Surrogate-model predictions for materials that may not exist:

TlTaO3 in Pnma, (101) surface, from the bulk band edges by ML-HSE06 => valence band maximum below the vacuum level 5.72 eV
Ni(111)/4H SiC(11-20) interface by ML-r2SCAN+rVV10 with HSE06 band edges (remark: this method failed a lab check) => Φ<sub>Bn</sub> 1.71 eV
BaCaNi(PO<sub>4</sub>)<sub>2</sub> in P-1 by ML-r2SCAN+U => B<sub>0</sub> 73 GPa
Sr<sub>0.5</sub>Pb<sub>0.5</sub>HfO<sub>3</sub>/NaSbO<sub>3</sub> heterostructure grown on SrHf<sub>0.25</sub>Ti<sub>0.75</sub>O<sub>3</sub>(001) by an ML model of a dielectric-dependent hybrid+SOC (remark: this method failed a lab check) => valence-band offset (Sr<sub>0.5</sub>Pb<sub>0.5</sub>HfO<sub>3</sub> minus NaSbO<sub>3</sub>) 1.56 eV
ordered In<sub>0.75</sub>Al<sub>0.25</sub>Te in Pmn2<sub>1</sub>, V<sub>In</sub>[0], μ_In at the In-rich limit by ML-r2SCAN+rVV10 => E<sub>f</sub> 0.25 eV
amorphous Si53Ti47 oxide by ML-r2SCAN (remark: a learned potential made the glass) => formation energy -2.94 eV/atom
largely disordered CdPt deposited on a-HfO<sub>2</sub> by ML-r2SCAN (remark: a learned potential made the glass; this method failed a lab check) => Φ<sub>m</sub>,eff 4.54 eV
BaAg<sub>4</sub>S<sub>3</sub>(011) (Cmcm) covered by Cu<sub>2</sub>S(100) by ML-r2SCAN+rVV10 with HSE06 band edges => valence-band offset (Cu<sub>2</sub>S minus BaAg<sub>4</sub>S<sub>3</sub>) -0.07 eV